# Values estimated by a neural network for materials that may not exist

compound; functional; remark; conduction-edge offset (barrier for electrons) [eV]
amorphous Ta0.9Sc0.1O2.06N0.23/monolayer MoSe2 heterojunction; ML-r²SCAN with hybrid band edges; "a learned potential made the glass; this method failed a lab check"; 0.66
amorphous CaO/4H-SiC heterojunction; ML-r²SCAN with hybrid band edges; "a learned potential made the glass; this method failed a lab check"; -0.60
amorphous Al0.5Be0.5O1.07N0.12/GaN heterojunction; ML-r²SCAN with hybrid band edges; "a learned potential made the glass; this method failed a lab check"; 2.60
amorphous Ho0.6Si0.4O1.7 on Si; ML-r²SCAN with hybrid band edges; "a learned potential made the glass; this method failed a lab check; 4f levels left out"; 2.06